Surrogate-model predictions

fcc Cu (100)/cubic LiCl (100) interface
functional: ML-predicted r2SCAN+rVV10
remark: this method failed a lab check: work of separation
work of separation: 0.4 J/m2

face-centered cubic Th (100)/monoclinic ScNbO4 (110) interface
functional: ML-predicted r2SCAN+rVV10
remark: this method failed a lab check: work of separation
work of separation: 1.7 J/m2